We used a machine-learned model to estimate what the named method would give for every value below; these are not calculations or measurements. Some random noise has been added.

Property: binding energy (drop in energy from two distant neutral defects to one neutral pair); system: an extra C atom between lattice sites adjacent to Re at a site normally held by Cd in CdTe (F-43m); ML-HSE06 value: about 3.77 eV.
Estimated pair binding energy (neutral charge states, negative if unbound) for a single Ni atom replacing Te with a single S adatom as its nearest neighbour in monolayer MoTe2 (ML-HSE06): about 2.4 eV.
ML-HSE06 predicts the defect binding energy (pair and separate parts all uncharged, positive means bound) for the Bi-on-Mo substitution and substitutional Ga on the Mo site side by side in bulk 2H-MoS2 to be 0.2 eV.
Within the ML-HSE06 approximation, the defect-pair binding energy for the nearest-neighbour pair of a single Y vacancy and Sr on the Y sublattice in bixbyite Y2O3 (remark: all defects neutral) takes the value -1.3 eV.
